Approximate values: calculated results with some random noise added.

The approximate HSE06 data give the binding energy of the complex for neutral pair from neutral constituents (energy released on pairing) for the (Si_Al + V_Al) complex in θ-Al₂O₃ (C2/m) (remark: the host may rearrange around Si_Al–v_Al(0)) as 5.74 eV.
[approximate r2SCAN (VASP, relaxed)] The E_seg relative to the bulk for a-Ti₀.₅₀(Si,Ge)0.50/Si₀.₅Ge₀.₅ contact sample #11 with As_Ge at film site #3 (1 Ti + 3 Ge coordination) is about -1.4 eV.
For reference, the approximate HSE06 + spin-orbit coupling (Ansatz) E_seg relative to the bulk for silicon contacted by amorphous Ti₀.₅₀Si₀.₅₀ (sample 1) with In in place of Si at site 2 of plane 3 (4 neighboring Si atoms) is about -0.64 eV.
Estimated binding energy between a solute atom and a vacancy (positive if favourable) for the Ni–vacancy pair moving on the Au sublattice in Au (remark: 2 of the search's elastic bands or relaxations gave no result, which could hide a lower path) (approximate r²SCAN): about 0.0 eV.
System: Mg on Al's site next to a vacancy of O in α-Al2O3 (R-3c); functional: approximate PBE0; (+/0) level relative to the valence band maximum: about 4.7 eV.
In approximate r²SCAN, the vacancy formation energy (VFE) associated with the Ti–vacancy pair moving on the Ta sublattice in bcc Ta (Im-3m) is 3.0 eV.
The approximate r2SCAN+rVV10 with HSE06 band edges result for the p-type SBH of Cr₂AlC(0001) (P6₃/mmc) on top of ScPtSb(110) (F-43m) (remark: this method failed a lab check: a barrier's change between two metals on one substrate) is 0.1 eV.
For a Σ3(112) grain boundary in Mo with S in hole 1, we find the approximate r2SCAN (Ansatz, relaxing) mean segregation energy ΔE_seg per point defect to be about -1.36 eV.
When the (Al_Zr + Ta_Hf) complex in ordered Hf₀.₅Zr₀.₅O₂ (Pc, alloy with ordered site occupancy) (remark: some electrons of Al_Zr–Ta_Hf(-3) may be the host's own; some electrons of Al_Zr–Ta_Hf(-4) may be the host's own) is treated with approximate HSE06, the (3-/4-) level's depth below the conduction band minimum is about 0.47 eV.
Within the approximate HSE06 approximation, the binding energy of the complex for Al_Ti⁻ + Mg_Ti⁰ -> (Al_Ti–Mg_Ti)⁻ (energy released on pairing) for the (Al_Ti + Mg_Ti) complex in tetragonal SrTiO₃ (I4/mcm) (remark: sensitive to the host's soft mode; the perfect host can distort, which the reference lacks; the host may rearrange around Mg_Ti(0)) takes the value about 0.0 eV.
System: the (Mg_Ga + V_Ga) complex in GaAs (remark: Mg_Ga–v_Ga(0) can rearrange into a lower defect; the host may rearrange around Mg_Ga–v_Ga(0); Mg_Ga–v_Ga can rearrange into a lower defect); functional: approximate r²SCAN; metastable (0/-) level relative to the valence band maximum: about 0.17 eV.
Evaluating the (-/3-) level relative to the valence band maximum for the (F_O + Oᵢ) complex in hexagonal La₂O₃ (remark: F_O–O_i(-1) has rearranged away from the named sites; the host may rearrange around F_O–O_i(-3)) with approximate HSE06 gives about 5.65 eV.
In approximate HSE06, the binding energy of the complex for neutral pair from neutral constituents (energy released on pairing) associated with the (F_O + N_O) complex in monoclinic Ga₂O₃ is 2.84 eV.
For reference, the approximate r²SCAN binding energy of the complex for V_Ti⁰ + Hᵢ⁺ -> (V_Ti–Hᵢ)⁺ (energy released on pairing) for the (V_Ti + Hᵢ) complex in anatase (TiO₂) (remark: the host may rearrange around v_Ti–H_i(+1); the host may rearrange around v_Ti(0)) is 0.74 eV.
